Estimated by a model fitted to DFT

ML-HSE06 predicts that a phosphorus dopant on a silicon site complexed with a rhenium dopant on a silicon site in beta-CSi has a binding energy of the complex for (P_Si–Re_Si)[3+] from P_Si[+] + Re_Si[2+] (energy cost of separating the pair) of -0.92 eV.